Q: What does ML-DFT (r2SCAN) give for the Zr-Rh-Ag compound Zr₄RhAg₁₂ (space group Im3̄m)?
A: The electron-phonon resistivity at 300 K is 45.4 uOhm cm.